Approximate values from a learned model for materials that may not exist:

[ML-r2SCAN+rVV10] Gd2BiO2(001) with a GaS(0001) overlayer, fit 4 (remark: this method failed a lab check): work of separation = 1.41 J/m²